| formula | space group | method | result |
|---|---|---|---|
| tetragonal Mn$_{2}$O$_{4}$Sn | P4$_{1}$22, no. 91 | ML-r2SCAN meta-GGA | second-order elastic constant C$_{66}$ 34.6 GPa |
| trigonal CNPt$_{2}$V$_{4}$ | P-3m1, no. 164 | ML-r2SCAN meta-GGA | avg. Im ε$_{inter}$ for λ from 800 to 2500 nm 47.7 |